Task: estimate the ML-r2SCAN+rVV10 result for MnAu3B (Pm-3m).
Answer: modulus of rigidity 30.1 GPa

Task: estimate the ML-r2SCAN result for tetragonal Ti₂Os (I4/mmm, No. 139).
Answer: modulus of rigidity 97 GPa

Task: estimate the ML-r2SCAN result for hexagonal Eu₄CuGaTa₂F₂ (P6₃/mmc, No. 194).
Answer: modulus of rigidity 33.5 GPa

Q: What does ML-r2SCAN+rVV10 give for rhombohedral CuTe₄Pd₃Au (R-3m, No. 166)?
A: The modulus of rigidity is 18.0 GPa.